Predictions of a model fitted to DFT for known or invented materials (not calculations)

ML-r2SCAN and r2SCAN+rVV10 run on Al1 Ga3 Ge4 Sb4 Se4 in P3m1 finished: low-frequency dielectric constant = 12.4
ML-r2SCAN+rVV10 run on C8H4F3N in P21/c finished: hole mass = 7.0 m₀
ML-r2SCAN+rVV10 with HSE06 band edges run on ZnSe (111)A contacted by ZrRu (111), fit 2 (remark: this method failed a lab check) finished: n-type Schottky barrier = 0.75 eV
ML-r²SCAN run on CSi2O6 in C2/c, (11-2) surface, from the bulk band edges finished: ionization energy = 8.64 eV
ML-r2SCAN with HSE06's shift run on amorphous Al0.97Zr0.03O1.06N0.3 (remark: a learned potential made the glass; this method failed a lab check) finished: predicted band gap energy by the Tauc method = 4.71 eV
ML-r2SCAN with hybrid band edges run on Al0.5Ti0.5O1.5N0.17/4H-SiC gate stack (remark: a learned potential made the glass; this method failed a lab check) finished: conduction band offset (barrier for electrons) = -0.22 eV
ML-GGA-PBEsol run on Eu8 Ga7 In1 in P3121 finished: electron-phonon resistivity at 300 K = 118 uOhm cm
ML-r2SCAN+rVV10 run on Rb2CaH4 (001) on top of PbSe (100) (remark: this method failed a lab check) finished: work of separation W_sep = 0.43 J/m^2